- Nb<sub>4</sub>O<sub>5</sub>N<sub>3</sub> (space group Cm, no. 8), (201) facet: ML-DFT (r2SCAN) surface energy 0.98 J/m²
- amorphous Ta<sub>2</sub>O<sub>5</sub>-HfO<sub>2</sub>-Al<sub>2</sub>O<sub>3</sub> (32.8 mol% Ta<sub>2</sub>O<sub>5</sub> and 19.8 mol% Al<sub>2</sub>O<sub>3</sub>, balance HfO<sub>2</sub>): ML-r2SCAN+rVV10 (remark: a learned potential made the glass) Young's modulus 118 GPa
- amorphous Si77Sr23 oxide: an ML model of a learned potential density 2.77 g/cm³
- monolayer WSSe (Se side down) on graphite: ML-r2SCAN+rVV10 unrelaxed work of separation 0.33 J/m²